This document contains no calculations or measurements, only machine-learned estimates of what each named method would give. Some random noise has been added.

Our ML-estimated HSE06 estimate of the pair binding energy (energy of the isolated neutral defects minus that of the neutral pair) for the Nb-on-Ge substitution adjacent to Ag substituting for Ge in Ge is 1.47 eV.
Going by ML-estimated HSE06, the stepwise interstitial binding energy for a dopant-vacancy complex of composition Se3V in Ge (Fd-3m) after capturing an interstitial B atom (remark: all defects neutral) should be 1.49 eV.
ML-estimated HSE06 predicts the trap binding energy (last interstitial only, all species neutral, positive if trapped) for the complex formed when an extra C atom between lattice sites joins a single Sb2V defect in Si to be 4.05 eV.
The ML-estimated HSE06 result for the cluster binding energy (isolated neutral vacancy and dopants minus the neutral cluster) of the N2Se2V cluster in Ge is 8.1 eV.
This section concerns Na occupying one Ge site and an extra Na atom between lattice sites on neighbouring sites in SiGe, ordered as zinc blende (the real alloy is random), whose pairing energy (isolated neutral defects minus neutral pair, positive if bound) in ML-estimated HSE06 is 2.0 eV.
ML-estimated HSE06 | the Nb_i defect bound to a vacancy whose nearest neighbours include four Ga in silicon | sequential binding energy (energy with which the preformed neutral cluster holds one further neutral interstitial) | 1.7 eV
Modelling the first-neighbour pair formed by Cl occupying one Si site and In occupying one Si site in Si (Fd-3m) (remark: all defects neutral) with ML-estimated HSE06, one finds that the binding energy is 2.0 eV.
Entry for Cd on the Si sublattice and the Mo_i defect side by side in silicon: ML-estimated HSE06 pairing energy (isolated neutral defects minus neutral pair, positive if bound) = 2.1 eV.
For the Al_Si substitutional defect with Cu occupying one Ge site as its nearest neighbour in SiGe (F-43m), the neutral complex binding energy at the ML-estimated HSE06 level of theory is 0.4 eV.
Method: ML-estimated HSE06; property: defect-pair binding energy (all species neutral, positive for attraction); structure: SiGe, ordered as zinc blende (the real alloy is random) with the Cu interstitial sitting right next to the Ni_Ge substitutional defect; value: 1.7 eV.
The ML-estimated HSE06 neutral complex binding energy for Ni on the Ge sublattice immediately neighbouring the Ni-on-Si substitution in SiGe, ordered as zinc blende (the real alloy is random) is 0.6 eV.
ML-estimated HSE06 | germanium with the O-on-Ge substitution sitting right next to Ca occupying one Ge site | pair binding strength (energy by which the neutral pair lies below its separate neutral constituents) | 3.14 eV
The entry for the nearest-neighbour pair of an interstitial Fe atom and interstitial vanadium in silicon records the ML-estimated HSE06 neutral complex binding energy as 1.4 eV.
ML-estimated HSE06 | an extra Cu atom between lattice sites and vanadium on the Si sublattice on neighbouring sites in SiGe, ordered as zinc blende (the real alloy is random) | binding energy (neutral pair relative to its separate neutral parts, positive if bound) | 1.20 eV
Question: For the nearest-neighbour pair of Te on the Si sublattice and Pd at an interstitial site in silicon (remark: all defects neutral), what is the pair binding energy in ML-estimated HSE06? Answer: 0.4 eV.
As for the vacancy-dopant cluster CV in Ge with an interstitial Ni atom attached, the trap binding energy (last interstitial only, all species neutral, positive if trapped) with ML-estimated HSE06 comes out at 3.44 eV.
For the Ag interstitial trapped by a cluster of two Mg substituted next to a vacancy in Ge, the ML-estimated HSE06 attachment energy (one extra neutral interstitial joining a neutral cluster, positive if bound) is 2.5 eV.
Using ML-estimated HSE06, we find that the cumulative binding energy for a complex of one vacancy and one Be and one Al on adjoining lattice sites in silicon (remark: all defects neutral) is 3.24 eV.
